Estimates for ideal, clean interfaces

[surrogate r2SCAN+rVV10] film of NbIr3(110) on MgBr2(0001) (remark: this method failed a lab check: work of separation): work of separation = 0.55 J/m²
[surrogate r2SCAN+rVV10] film of Ti2AlN(10-10) on MoSi2(001): work of separation = 2.12 J/m²
[surrogate r2SCAN+rVV10] film of InN(0001)A on RbLuSe2(0001): work of separation = 0.34 J/m²
[surrogate r2SCAN+rVV10] Fm-3m Al(110) on I4/mmm Pt2Si(101): work of separation = 2.73 J/m²
[surrogate r2SCAN+rVV10] film of La2SiO5(100) on KPrO2(10-14): work of separation = 1.11 J/m²
[surrogate r2SCAN+rVV10] film of cubic La(100) on Zr2Si(101): work of separation = 2.37 J/m²
[surrogate r2SCAN+rVV10] film of Sb(0001) on HgPo(110): work of separation = 0.51 J/m²
[surrogate r2SCAN+rVV10] film of TaRuSb(110) on HgF2(111): work of separation = 2.76 J/m²
[surrogate r2SCAN+rVV10] film of NbRu(101) on KNdS2(10-11) (remark: this method failed a lab check: work of separation): work of separation = 1.3 J/m²
[surrogate r2SCAN+rVV10] film of ThP(100) on Cu2ZnGeS4(001) (remark: this method failed a lab check: work of separation): work of separation = 1.15 J/m²
[surrogate r2SCAN+rVV10] P-6m2 NbN(10-10) on Fm-3m CaO(100) (remark: this method failed a lab check: work of separation): work of separation = 0.75 J/m²
[surrogate r2SCAN+rVV10] P-3m1 MgBr2(0001) on P4/nmm LaCuOS(001): work of separation = 0.33 J/m²
[surrogate r2SCAN+rVV10] P4mm PbTiO3(210) on R3m CsGeI3(11-20): work of separation = 0.51 J/m²
[surrogate r2SCAN+rVV10] Fd-3m NdPt2(111) on R-3m PtTe(0001): work of separation = 1.84 J/m²
[surrogate r2SCAN+rVV10] film of MoP(0001) on IrGe4(0001): work of separation = 4.01 J/m²
[surrogate r2SCAN+rVV10] film of WSi2(101) on HfS2(0001) (remark: this method failed a lab check: work of separation): work of separation = 0.44 J/m²
[surrogate r2SCAN+rVV10] film of TaSe3(10-1) on Ir2Si(001): work of separation = 1.04 J/m²
[surrogate r2SCAN+rVV10] film of NbTe4(100) on ErSb(100): work of separation = 0.6 J/m²
[surrogate r2SCAN+rVV10] film of Nb3Pt(110) on Ti5Si3(10-10): work of separation = 5.36 J/m²
[surrogate r2SCAN+rVV10] Pnma Cr3C2(001) on Cmcm ScGe(010): work of separation = 3.2 J/m²
[surrogate r2SCAN+rVV10] Pm-3m YAg(100) on P42/nmc Zn3P2(001) (remark: this method failed a lab check: work of separation): work of separation = 2.57 J/m²
[surrogate r2SCAN+rVV10] film of NbB(010) on PdSb2(110): work of separation = 3.52 J/m²
[surrogate r2SCAN+rVV10] Pm-3m RuAl(100) on R3c BaB2O4(11-20) (remark: this method failed a lab check: work of separation): work of separation = 1.24 J/m²
[surrogate r2SCAN+rVV10] film of Dy(10-10) on TiSb2(110): work of separation = 2.51 J/m²